Surrogate-model predictions

We ran ML-predicted r2SCAN+rVV10 on R-3 MnTiO3(01-12) on P4/nmm WO3(001) and found that its interfacial work of separation is 0.88 J/m2.
When the Ce(001)/α-cristobalite-structured SiO2(111) interface is calculated with ML-predicted r2SCAN+rVV10 (remark: this method failed a lab check: a work of adhesion's change between two substrates), the interfacial work of separation is 1.7 J/m2.
When the CuPd(110)/Ta-ended Ta2AlC(0001) interface is calculated with ML-predicted r2SCAN+rVV10 (remark: this method has passed no lab check, and failed one on pairs that react), the interfacial work of separation is 4.82 J/m2.
When Pn-3m SiC2N4(100) on P-421m BaS3(001) is calculated with ML-predicted r2SCAN+rVV10, the interfacial work of separation is 1.25 J/m2.
When trigonal Ta2C(0001) on hexagonal NbSe2(0001) is calculated with ML-predicted r2SCAN+rVV10, the interfacial work of separation is 2.69 J/m2.
We ran ML-predicted r2SCAN+rVV10 on hexagonal WC(10-10) on TiSi2(010) [Fddd] and found that its interfacial work of separation is 3.78 J/m2.
When I4/mcm W2B(001) on Pm-3m ScRh3(100) is calculated with ML-predicted r2SCAN+rVV10, the interfacial work of separation is 6.56 J/m2.
When MgCu2-type YPt2(110) on monoclinic Pt3Si(10-1) is calculated with ML-predicted r2SCAN+rVV10, the interfacial work of separation is 3.99 J/m2.